Pd$_3$InAs$_3$ in P1 by ML-r2SCAN+rVV10 -> bulk modulus 111 GPa
CsYb3Se4 in P63/mmc by ML-r2SCAN+rVV10 -> bulk modulus 45.3 GPa
Sr$_3$CdAl$_3$Ge$_2$ in P$\bar{6}$2m by ML-r²SCAN -> bulk modulus 50.0 GPa
Mn$_6$Ni$_{16}$Si$_7$ in Fm$\bar{3}$m by ML-r²SCAN -> bulk modulus 188 GPa
BaSr$_7$Ti$_4$Si$_4$O$_{24}$ in Pmmm by ML-r²SCAN -> bulk modulus 178 GPa
ordered Sr$_{0.5}$Ca$_{0.5}$Ge$_2$ in P$\bar{3}$m1 by ML-r²SCAN -> bulk modulus 54 GPa
ordered TlI$_{0.8}$Cl$_{0.2}$ in I4 by ML-r2SCAN+rVV10 -> bulk modulus 17.1 GPa
ScVNi$_2$Sn$_2$ in Pmn2$_1$ by ML-r²SCAN -> bulk modulus 121 GPa
FeGaRh$_2$O$_6$ in R3 by ML-r2SCAN+U+rVV10 -> bulk modulus 237 GPa
Pd5Ta in P-62m by ML-r²SCAN -> bulk modulus 207 GPa
ScCoSn$_4$ in I4/mcm by ML-r²SCAN -> bulk modulus 76 GPa
Gd$_4$Al$_3$AgRhO$_3$ in Pmm2 by ML-r²SCAN -> bulk modulus 100 GPa
KNaPdTe$_2$ in Cmc2$_1$ by ML-r2SCAN+rVV10 -> bulk modulus 26.6 GPa
C$_{14}$H$_{11}$ClO$_2$ in P$\bar{1}$ by ML-r²SCAN -> bulk modulus 11.0 GPa
Mn$_{20}$Nb$_3$Ir$_3$ in Pm$\bar{3}$m by ML-r²SCAN -> bulk modulus 109 GPa
barium aluminum niobate in Pmc2$_1$ by ML-r²SCAN -> bulk modulus 138 GPa
YCu$_3$O$_3$ in P2/c by ML-r²SCAN -> bulk modulus 104 GPa
FeMo$_7$S$_{16}$ in P$\bar{6}$m2 by ML-r2SCAN+rVV10 -> bulk modulus 55 GPa
VCrFe3IrRu3 in P-31m by ML-r2SCAN+rVV10 -> bulk modulus 233 GPa
Al$_7$Cu$_4$Re$_8$ in I4/mmm by ML-r²SCAN -> bulk modulus 220 GPa
InCuO$_2$ in R$\bar{3}$m by ML-r2SCAN+U+rVV10 -> bulk modulus 143 GPa
ordered Mg$_{0.25}$Hg$_{0.75}$Pt in I4/mmm by ML-r²SCAN -> bulk modulus 157 GPa
Pd$_7$SnAs$_2$Te$_2$ in I4mm by ML-r²SCAN -> bulk modulus 100 GPa
C4H5CuN2S3 in P21/c by ML-r2SCAN+rVV10 -> bulk modulus 16.3 GPa
Hf$_3$AuSi$_3$ in C2/m by ML-r²SCAN -> bulk modulus 163 GPa
Sc$_2$Pt$_6$Ge in P$\bar{3}$m1 by ML-r²SCAN -> bulk modulus 192 GPa
Cs$_8$RhCa$_2$Zn in P2/m by ML-r²SCAN -> bulk modulus 8.0 GPa
LaMgPt in P$\bar{6}$2m by ML-r²SCAN -> bulk modulus 77 GPa
Sr$_2$Ag$_4$Zn$_3$Al in P$\bar{4}$m2 by ML-r²SCAN -> bulk modulus 60 GPa
PbGeTeO$_6$ in C2/c by ML-r²SCAN -> bulk modulus 111 GPa
Y7AlW8O32 in Fmmm by ML-r²SCAN -> bulk modulus 190 GPa
Au$_4$Ge$_3$As in P$\bar{1}$ by ML-r²SCAN -> bulk modulus 82 GPa